The (31-2) surface of Ti2Tl3RhW2O13 in C2/m was studied in ML-r²SCAN, where its surface energy equals 0.75 J/m².

The (101) surface of Ag2HgSiTe2S2 in C2 was studied in ML-r2SCAN+rVV10, where its surface energy equals 0.39 J/m².

Within ML-r²SCAN, the (11-2) surface of Fe3Ir8 in C2/m is found to have a surface energy of 2.41 J/m².

The (010) surface of germanium dioxide (GeO2) in Cmc21 was studied in ML-r2SCAN+rVV10, where its surface energy equals 0.81 J/m².